Estimates for ideal, clean interfaces

film of CrSi2-type TaGe₂(101̄1) on hexagonal Ru(0001); ML-r²SCAN+rVV10; interfacial work of separation: 3.83 J/m2
film of tetragonal Y₂Ge₂O₇(001) on tetragonal CaO₂(001); ML-r²SCAN+rVV10; interfacial work of separation: 1.05 J/m2
Pnma Pd3B(001) on P21/m Bi2In4S9(001); ML-r²SCAN+rVV10 (remark: this method failed a lab check: work of separation); interfacial work of separation: 1.38 J/m2
film of hexagonal NbB₂(0001) on cubic HfW₂(111); ML-r²SCAN+rVV10; interfacial work of separation: 7.41 J/m2
Pbcn Mo2C(101) on Fd-3m ZnAl2S4(111); ML-r²SCAN+rVV10 (remark: this method failed a lab check: work of separation); interfacial work of separation: 2.56 J/m2
film of cubic LaRu₂(100) on hexagonal Zr(0001); ML-r²SCAN+rVV10; interfacial work of separation: 4.14 J/m2
Pnnm Ti2Se(100) on F-43m CdS(110); ML-r²SCAN+rVV10 (remark: this method failed a lab check: work of separation); interfacial work of separation: 2.13 J/m2
film of tetragonal MgAs₄(100) on ilmenite-type CaSnO₃(101̄4); ML-r²SCAN+rVV10; interfacial work of separation: 0.63 J/m2
film of hexagonal close-packed Lu(101̄0) on rhombohedral Sb₂TeSe₂(0001); ML-r²SCAN+rVV10 (remark: this method failed a lab check: work of separation); interfacial work of separation: 2.43 J/m2
film of B2 NdCd(110) on L12 TmIn₃(110); ML-r²SCAN+rVV10; interfacial work of separation: 1.94 J/m2
film of hexagonal PtSn(101̄1) on cubic SrZrO₃(100); ML-r²SCAN+rVV10 (remark: this method failed a lab check: work of separation); interfacial work of separation: 1.34 J/m2
film of cubic LiBr(100) on cubic CaO(100); ML-r²SCAN+rVV10; interfacial work of separation: 0.36 J/m2
film of tetragonal Pd₄S(100) on α-W(110); ML-r²SCAN+rVV10; interfacial work of separation: 4.99 J/m2
Im-3m Ta(111) on P6/mmm HfB2(10-11); ML-r²SCAN+rVV10; interfacial work of separation: 4.14 J/m2
Im-3m Ta(110) on I4/mmm Pt2Si(112); ML-r²SCAN+rVV10; interfacial work of separation: 4.47 J/m2
Ti-ended PbTiO₃(100) with a Mg(0001) overlayer; ML-r²SCAN+rVV10 (remark: this method failed a lab check: a work of adhesion's change between two substrates); interfacial work of separation: 1.35 J/m2
film of cubic HfRu(110) on cubic Fe(110); ML-r²SCAN+rVV10; interfacial work of separation: 4.38 J/m2
C2/c LaNbO4(010) on P63/mmc MoSe2(0001); ML-r²SCAN+rVV10; interfacial work of separation: 0.33 J/m2
Pm-3m Ni3Ge(111) on Fm-3m Mg2Si(111); ML-r²SCAN+rVV10 (remark: this method failed a lab check: work of separation); interfacial work of separation: 1.92 J/m2
film of cubic Fe(110) on rhombohedral InSe(0001); ML-r²SCAN+rVV10 (remark: this method failed a lab check: work of separation); interfacial work of separation: 1.09 J/m2
film of tetragonal Mo₅Si₃(110) on ReO3-type ScF₃(110); ML-r²SCAN+rVV10 (remark: this method failed a lab check: work of separation); interfacial work of separation: 0.83 J/m2
film of hexagonal Cr₂AlC(0001) on orthorhombic TiSi(110); ML-r²SCAN+rVV10; interfacial work of separation: 4.34 J/m2
film of Chevrel-phase Mo₃Te₄(101̄1) on cubic Mo₃Ge(100); ML-r²SCAN+rVV10; interfacial work of separation: 2.41 J/m2
film of CuAu-I-type MnPt(001) on C11b TaNi₂(001); ML-r²SCAN+rVV10; interfacial work of separation: 4.34 J/m2
film of fcc Cu(100) on monoclinic HfSe₃(001); ML-r²SCAN+rVV10 (remark: this method failed a lab check: work of separation); interfacial work of separation: 1.36 J/m2
film of face-centered cubic Pt(100) on tetragonal Tb₂O₂Te(103); ML-r²SCAN+rVV10 (remark: this method failed a lab check: work of separation); interfacial work of separation: 2.19 J/m2
film of orthorhombic Ru₄Si₃(001) on tetragonal FePt(001); ML-r²SCAN+rVV10; interfacial work of separation: 4.11 J/m2
film of α-W(100) on tetragonal CrO₂(101); ML-r²SCAN+rVV10; interfacial work of separation: 3.79 J/m2
film of tetragonal NbPd₃(101) on β-Co(100); ML-r²SCAN+rVV10; interfacial work of separation: 4.65 J/m2
film of monoclinic Ti₈Se₃(201̄) on hexagonal Be(101̄1); ML-r²SCAN+rVV10; interfacial work of separation: 3.62 J/m2
film of cubic Pd₃Sn(100) on antiferroelectric PbZrO₃(100); ML-r²SCAN+rVV10 (remark: this method failed a lab check: work of separation); interfacial work of separation: 1.06 J/m2
film of CsCl-type VTc(110) on MAX-phase V₂GaC(0001); ML-r²SCAN+rVV10; interfacial work of separation: 5.7 J/m2